Estimates, from a fitted model

Columns: ML-estimated static dielectric constant; ML-estimated volume per atom V₀ [Å³]; ML-estimated Debye temperature [kelvins]; ML-estimated compression modulus [GPa]
Nb2ZnPbWO10 is 52, 12.4, 355, 130
Li3NbZn2S6 is 9.1, 19.9, 306, 40
Mn2W3O8 is 13.3, 11.5, 384, 160
EuZn5P4 is 19.3, 19.1, 328, 69
RhAsO4 is 9.5, 11.1, 454, 130
GdDyO3 is 21.4, 14.4, 397, 150
EuCa2NbO6 is 27.4, 13.2, 467, 140
K4Nd6Si8O27 is 10.2, 14.2, 436, 80
cubic BaAsNO2 (Pm-3m, #221) is 10.9, 16.9, 301, 56
Tl3AlO3 is 17.4, 19.5, 170, 31
CuNiO is 10.7, 11.0, 323, 130
Er0.85VGd0.15O4 is 11.0, 13.3, 414, 130
AgYBr4O12 is 8.0, 15.6, 246, 32
VCoMoO6 is 11.2, 12.6, 373, 80
orthorhombic NdFeS3 (Pnma, #62) is 23.0, 19.6, 309, 80
TbSbO4 (P2/c) is 13.1, 12.8, 418, 150
Ba2Mg0.95Zn0.05MoO6 is 20.2, 13.2, 454, 130
Eu2PMnH4Br3O4 is 7.7, 16.7, 229, 34
Li19Fe3Cl25 is 7.3, 18.2, 335, 31
EuTiNbO6 is 33.8, 12.2, 470, 160
CaGa2Fe2F12 is 7.0, 12.6, 413, 79
Sr2SmNbO6 is 30.4, 14.4, 428, 130
YCoS3 is 16.4, 18.6, 346, 78
Hf0.8Zr0.2O2 is 21.0, 11.4, 487, 190